Approximate values from a learned model (not calculations):

We ran ML-r²SCAN+D3 on melt-quenched amorphous Si–As–Sb–Te (12 at.% Si, 12 at.% As, 16 at.% Sb and 60 at.% Te) (remark: a learned potential made the glass) and found that its formation energy is 0.04 eV atom⁻¹.
We ran ML-r2SCAN on TiSc2SrS6(100) surface (space group C2/m) and found that its surface energy σ is 0.45 J/m^2.
We ran ML-r²SCAN+rVV10 on amorphous Na78Ga18Sn4 oxide (remark: a learned potential made the glass) and found that its formation energy is -1.86 eV atom⁻¹.
When a neutral vacant molybdenum site (Va_Mo) in Mo3O3I (space group R-3) (Mo-rich growth conditions) is calculated with ML-r²SCAN+rVV10, the ΔEf is 2.15 eV.
We ran ML-r2SCAN on a-Al–Hf (58 at.% Al and 42 at.% Hf) (remark: a learned potential made the glass) and found that its formation energy is -0.24 eV atom⁻¹.
When cubic NaF (100) on a monoclinic HfS3 (001) substrate is calculated with ML-r²SCAN+rVV10 (remark: this method failed a lab check), the ideal work of separation (W_sep) is 0.24 J/m^2.
When melt-quenched amorphous KZnWOx (K:Zn:W = 53:25:22) is calculated with ML-r²SCAN+rVV10 (remark: a learned potential made the glass), the E is 30.7 GPa.
When melt-quenched amorphous Si-La-Ca-Al-O-N (cation ratio Si:La:Ca:Al = 38:29:20:13, N/(N+O) = 0.12) is calculated with ML-r²SCAN with HSE06's shift (remark: a learned potential made the glass; this method failed a lab check), the estimated Tauc gap is 5.00 eV.
We ran ML-r2SCAN on melt-quenched amorphous Ta–H (61 at.% Ta and 39 at.% H, 1.802 g/cm3) (remark: a learned potential made the glass) and found that its static relative permittivity is 16.2.
We ran ML-r2SCAN on Pd8Ba (space group I4/mmm) and found that its ΔEf is -0.13 eV atom⁻¹.
We ran ML-HSE06+SOC on the In0.1875Ga0.8125As0.1875Sb0.8125/InP0.1875As0.8125 interface, (110) orientation, at the in-plane lattice constant of InAs (remark: this method failed a lab check) and found that its conduction band offset (InAs0.8125P0.1875 relative to In0.1875Ga0.8125As0.1875Sb0.8125) is -0.58 eV.
We ran ML-PBEsol on RhTi3(111) surface (space group Pm-3n) and found that its WF is 3.59 eV.
When F on S's site in Mg2ZnS3 (space group Cc) is calculated with ML-r²SCAN with HSE06 band edges (remark: further charges may be stable), the E(0/+) - E_VBM is 3.20 eV.
We ran ML-r²SCAN with hybrid band edges, after melting in r²SCAN on Si0.1Hf0.9O2 in contact with SiGe3 (remark: this method failed a lab check) and found that its conduction-band offset ΔEc (Hf0.9Si0.1O2 relative to SiGe3) is 2.47 eV.
When cubic Pr2O3 (110) grown on cubic AlP (110) is calculated with ML-r²SCAN+rVV10 with HSE06 band edges (remark: 4f levels left out), the valence band offset (Pr2O3 relative to AlP) is -2.37 eV.
We ran ML-r²SCAN+rVV10 on amorphous Ge58S24Ta18 oxide (remark: a learned potential made the glass) and found that its formation energy is -2.01 eV atom⁻¹.